ML estimates for known or invented materials (not first-principles results):

* KLaMgTeO6 [No. 82]: ML-DFT (r2SCAN) polaron-renormalized hole effective mass 11 m_e
* Cs2LiInH6 [No. 225]: ML-r²SCAN+rVV10 and r²SCAN polaron-renormalized hole effective mass 1.5 m_e
* NaScSeO [No. 160]: ML-DFT (r2SCAN) polaron-renormalized hole effective mass 1.3 m_e
* ZnSb2 [No. 33]: ML-DFT (r2SCAN) polaron-renormalized hole effective mass 0.29 m_e
* Na2CdGeS4 [No. 123]: ML-r²SCAN+rVV10 and r²SCAN polaron-renormalized hole effective mass 1.7 m_e
* GeS2 [No. 14]: ML-r²SCAN+rVV10 and r²SCAN polaron-renormalized hole effective mass 3.3 m_e
* Mg2ZnN2 [No. 139]: ML-DFT (r2SCAN) polaron-renormalized hole effective mass 1.3 m_e
* Cu6ZrWS8 [No. 216]: ML-DFT (r2SCAN) polaron-renormalized hole effective mass 1.3 m_e
* BaBe8As2P4 [I-4m2]: ML-r²SCAN+rVV10 and r²SCAN polaron-renormalized hole effective mass 0.5 m_e
* BeP2 [No. 92]: ML-DFT (r2SCAN) polaron-renormalized hole effective mass 0.5 m_e
* Sr2SnO4 [No. 74]: ML-DFT (r2SCAN) polaron-renormalized hole effective mass 6 m_e
* TiCu4Ni2O8 [P63/m]: ML-DFT (r2SCAN) polaron-renormalized hole effective mass 5 m_e
* Na4In3Ge5Se15 [No. 162]: ML-r²SCAN+rVV10 and r²SCAN polaron-renormalized hole effective mass 3.3 m_e
* GdBi2O4Cl [P4/mmm]: ML-DFT (r2SCAN) polaron-renormalized hole effective mass 2.3 m_e
* Ba5Au2Se8 [No. 139]: ML-DFT (r2SCAN) polaron-renormalized hole effective mass 1.8 m_e
* BaNSe [No. 64]: ML-DFT (r2SCAN) polaron-renormalized hole effective mass 3.0 m_e
* Ga2SbAs [P-4m2]: ML-r²SCAN+rVV10 and r²SCAN polaron-renormalized hole effective mass 0.24 m_e
* K3Lu2Ga2CuTe3S4 [No. 4]: ML-DFT (r2SCAN) polaron-renormalized hole effective mass 1.7 m_e
* Hf2B2O7 [No. 2]: ML-DFT (r2SCAN) polaron-renormalized hole effective mass 11 m_e
* HgCu2S3 [No. 43]: ML-DFT (r2SCAN) polaron-renormalized hole effective mass 1.0 m_e
* LiCuInGaTe4 [No. 82]: ML-r²SCAN+rVV10 and r²SCAN polaron-renormalized hole effective mass 0.5 m_e
* ScTaTi4Cd2O14 [P1]: ML-DFT (r2SCAN) polaron-renormalized hole effective mass 7 m_e
* P2Si3O9 [No. 14]: ML-r²SCAN+rVV10 and r²SCAN polaron-renormalized hole effective mass 9 m_e
* Dy4As3PO16 [No. 15]: ML-DFT (r2SCAN) polaron-renormalized hole effective mass 15 m_e